These calculated values have been blurred a little, so none is exact

## quartz (SiO2) [P3221], complex of B occupying one Si site and the As-on-Si substitution at nearest-neighbour separation
approximate HSE06 results
binding energy with pair and constituents neutral: 3.95 eV

## monoclinic ZrO2 [P21/c], Nb on Zr's site next to a vacancy of Zr
approximate HSE06 results
remark: v_Zr can rearrange into a lower defect
energy released by the reaction Nb_Zr(0) + v_Zr(-4) → Nb_Zr–v_Zr(-4): 0.54 eV

## θ-Al2O3, Mg on Al's site
approximate HSE06 results
transition level below conduction band (+1/0): 6.73 eV

## rock-salt MgO, complex of a N atom occupying an O site and Na replacing a Mg atom
approximate HSE06 results
binding energy for N_O(+1) + Na_Mg(-1) → N_O–Na_Mg(0): 0.77 eV

## w-AlN, Sc_Al-H_i complex
approximate HSE06 results
binding energy (positive if they attract) (Fermi level at the conduction band's bottom): 0.87 eV

## monoclinic HfO2, Mg in place of one Hf atom paired with a Zr atom occupying a Hf site
approximate HSE06 results
energy lowering upon pairing, Mg_Hf(0) + Zr_Hf(0) → Mg_Hf–Zr_Hf(0): -0.21 eV

## Hf0.5Zr0.5O2 in hafnia's polar orthorhombic form, with Hf and Zr in alternate (001) planes, La on Zr's site next to Mg on Hf's site
approximate HSE06 results
remark: the host may rearrange around La_Zr–Mg_Hf(+2); the host may rearrange around La_Zr(+1); the host may rearrange around Mg_Hf(+1); a lower state of Mg_Hf(+1) may be missing
stabilization energy of the pair in La_Zr(+1) + Mg_Hf(+1) → La_Zr–Mg_Hf(+2): 1.27 eV

## 4H-SiC [P63mc], silicon substituting for carbon next to a Ti_Si substitution
approximate HSE06 results
depth of the +1/0 level below the CBM: 2.14 eV